Compound  Symmetry  Method  ε_2^inter(1 eV)
Ba8ZnPd2  C2/m, No. 12  ML-r2SCAN meta-GGA  26
Hf2CuGe6  P-62m, No. 189  ML-r2SCAN meta-GGA  53
Co2RhSe6  C2/m, No. 12  ML-r2SCAN+rVV10  20
Ca4PdAu3  Pmm2, No. 25  ML-r2SCAN meta-GGA  20
Y2Ga3Si  Pbcm  ML-r2SCAN meta-GGA  14
Sr2Ni2Si  C2/c  ML-r2SCAN meta-GGA  25
La4SiPS2  P2/m  ML-r2SCAN+rVV10  4.4
Sr2RhSb2  C2/m, No. 12  ML-r2SCAN+rVV10  15
Ca3Co2O7  I4/mmm, No. 139  ML-r2SCAN+U  6
YNi2B2C  I4/mmm  ML-r2SCAN meta-GGA  15
Y12Au6Bi  Im-3, No. 204  ML-r2SCAN meta-GGA  36
Zr2CuAl2  C2/m, No. 12  ML-r2SCAN meta-GGA  36